Machine-learning estimates, not calculations

Calculations on Fe at a site normally held by Si and substitutional S on the C site side by side in 4H-SiC with ML-HSE06 (remark: shallow levels aren't counted) yield a CBM-referenced depth of ε(+2/+1) of 2.88 eV.
Calculations on a complex of Nb substituting for Hf and a Li_i interstitial in monoclinic HfO2 (space group P21/c) with ML-predicted HSE06 (remark: shallow levels aren't counted) yield a CBM-referenced depth of ε(+1/0) of 1.54 eV.